Surrogate-model predictions

Task: estimate the estimated r²SCAN+rVV10 result for MgMoN2(0001) on hexagonal BN(0001).
Answer: work of separation per unit area 0.6 J m-2

Q: What does estimated r²SCAN+rVV10 give for P6/mmm YGa2(11-20) on P-3m1 Sb2Te(0001)?
A: The work of separation per unit area is 1.11 J m-2.

Task: estimate the estimated r²SCAN+rVV10 result for cubic ZnS(110) on triclinic HfZrO4(001) [baddeleyite (001)].
Answer: work of separation per unit area 0.7 J m-2

Task: estimate the estimated r²SCAN+rVV10 result for Sb2Te(0001) on Ti3O(0001).
Answer: work of separation per unit area 2.3 J m-2

Task: estimate the estimated r²SCAN+rVV10 result for Fm-3m Ni(110) on Fm-3m Rh(100).
Answer: work of separation per unit area 4.29 J m-2

Task: estimate the estimated r²SCAN+rVV10 result for NbSe3(001) on Pt(100).
Answer: work of separation per unit area 2.08 J m-2

Q: What does estimated r²SCAN+rVV10 give for Cu3Al(100) on V(110)?
A: The work of separation per unit area is 4.01 J m-2.

Task: estimate the estimated r²SCAN+rVV10 result for Ti8C5(0001) on Au(111).
Answer: work of separation per unit area 4.17 J m-2